Neural-network predictions for materials that may not exist.

Calculations on Mg2Sc3RuPb2 in Pbam, No. 55 with ML-r²SCAN+rVV10 yield a compression modulus of 71 GPa. Calculations on Sr2La2O5 in Pnma, No. 62 with ML-r2SCAN yield a compression modulus of 79 GPa. With ML-r²SCAN+rVV10, we obtain for Cs5Rb5CrAs4Pd in P63/mmc, No. 194 a compression modulus of 14.9 GPa. With ML-r2SCAN, we obtain for Y3MnGa3Ge2 in Cc, No. 9 a compression modulus of 79 GPa.